These calculated values have been blurred a little, so none is exact.

Q: What is the approximate hybrid DFT (HSE06) complex binding energy (isolated defects minus complex) for neutral defects for a C–K defect pair (C_O–K_i) in alpha-quartz silicon(IV) oxide (P3221)? A: 4.11 eV.
For a C–Ga defect pair (C_O–Ga_Hf) in hafnium zirconate (HfZrO4) (Pc, an ordered alloy), we find the approximate hybrid DFT (HSE06) complex binding energy (isolated defects minus complex) for neutral defects to be about 3.90 eV.
Checked the approximate r2SCAN (VASP, relaxed, force limit: 0.01) shift in the Schottky barrier for electrons for the Sn-doped a-Ti0.50(Si,Ge)0.50/Si0.5Ge0.5 contact (wide sample 1, dopant on Si site 1 in plane 2, coordination: 3 Ge + 1 Si) and got -0.1 eV.
The approximate r2SCAN+rVV10 with HSE06 band edges value of the CBM of NaI relative to LaAlO3 for a cubic NaI(110)/rhombohedral LaAlO3(10-14) stack is 0.23 eV.
For Bi in place of Ge or Si at the interface of Si0.5Ge0.5 on Si(111) (1.95×10¹⁴ per cm²) (remark: the alloy is an ordered stand-in), we find the approximate hybrid DFT (HSE06) segregation energy from bulk Si to be about 0.01 eV.
With approximate PBE0, the (−/0) defect level above the top of the valence band for a gallium–oxygen divacancy (Vac_Ga–Vac_O) in β-gallium sesquioxide (remark: v_Ga–v_O can rearrange into a lower defect) is 2.0 eV.
Checked the approximate r2SCAN+rVV10 with HSE06 band edges VBM of ScAuSn relative to OsAs2 for a cubic ScAuSn(100)/orthorhombic OsAs2(101) stack and got 0.63 eV.
The entry for the LaOBr/Bi2Se3 vdW heterojunction records the approximate r2SCAN+rVV10 with HSE06 band edges CBM of LaOBr relative to Bi2Se3 as about 3.0 eV.
Approximate hybrid DFT (HSE06) metastable (−/0) defect level below the bottom of the conduction band for a Cd–vacancy defect pair (Cd_Ga–Vac_Ga) in gallium mononitride (GaN) (remark: Cd_Ga–v_Ga(0) can rearrange into a lower defect; the host may rearrange around Cd_Ga–v_Ga(0); Cd_Ga–v_Ga can rearrange into a lower defect): about 1.20 eV.
For the VBM of Sr4As2O relative to Ga2O3 of a tetragonal Sr4As2O(001)/rhombohedral Ga2O3(10-11) stack, approximate r2SCAN+rVV10 with HSE06 band edges yields about 3.3 eV.
For the electron injection barrier of a Mo3Si/Si(100) Schottky contact, with As segregated at the interface (remark: this method failed its lab check), approximate r2SCAN with HSE06 band edges yields about 0.2 eV.
For the CBM of Si relative to Si0.75Ge0.25 of the interface of Si on Si0.75Ge0.25(001) (remark: the alloy is an ordered stand-in), approximate hybrid DFT (HSE06) yields about -0.20 eV.
For the CdI2/BiI3 vdW heterojunction, we find the approximate r2SCAN+rVV10 with HSE06 band edges CBM of CdI2 relative to BiI3 to be about 1.35 eV.
When a Ca–Ga defect pair (Ca_Al–Ga_Al) in α-aluminum(III) oxide is treated with approximate PBE0, the complex binding energy (isolated defects minus complex) for (Ca_Al-Ga_Al)^{0} from Ca_Al^{0} + Ga_Al^{0} is about 0.16 eV.
For substitutional Mg on Ge or Si sites at the Si/Si0.75Ge0.25(001) heterointerface (1.66×10¹⁴ per cm²) (remark: the alloy is an ordered stand-in), the energy of segregation to the interface from within Si0.75Ge0.25 expected from approximate DFT (r2SCAN) is 0.03 eV.
Approximate hybrid DFT (HSE06) predicts the (0/+) defect level below the bottom of the conduction band for an Al–Al defect pair (Al_Si–Al_Si) in zircon (ZrSiO4) (remark: the host may rearrange around Al_Si–Al_Si(+1)) to be 6.07 eV.
For a Si–C defect pair (Si_C–C_i) in 4H-carborundum, the approximate DFT (r2SCAN) complex binding energy (isolated defects minus complex) for (Si_C-C_i)^{0} from Si_C^{0} + C_i^{0} is 1.38 eV.
